Surrogate-model predictions

Crystal & Space group & System & Functional & Remark & Result \\
\hline
fluorite-type CoSi2 & - & Ni_Co–V_Co complex & estimated r2SCAN & - & migration barrier 2.57 eV \\
monoclinic HfO2 & P21/c & Cd atom occupying a Hf site next to Ta in place of one Hf atom & estimated HSE06 & - & binding energy (positive if they attract) (Cd_Hf(-1) + Ta_Hf(+1) → Cd_Hf–Ta_Hf(0)) 0.41 eV \\
Cu2O & Pn-3m & Zr on Cu's site next to interstitial H & ML-HSE06 & - & binding energy (positive if they attract) (Zr_Cu(+1) + H_i(0) → Zr_Cu–H_i(+1)) 0.27 eV \\
SiC & - & W_Si–V_Si pair in charge state 0, 4H & ML-estimated r2SCAN & - & activation energy for migration 5.04 eV \\
bulk 2H-WSe2 & - & P on Se's site next to P on Se's site & surrogate HSE06 & shallow levels aren't counted & transition level for 0/-1 relative to the VBM 0.47 eV \\
MgO & Fm-3m & mobile interstitial Nb, q = 0, rock-salt & ML-predicted r2SCAN & - & activation energy for migration 1.05 eV \\
ZnO & P63mc & As atom at an interstitial site, q = +1, wurtzite & surrogate r2SCAN & - & migration barrier 0.81 eV \\
ZrO2 & P42/nmc & Cu migration by the interstitial mechanism, tetragonal, charge 0 & ML-r2SCAN & - & rate-limiting migration barrier 1.44 eV \\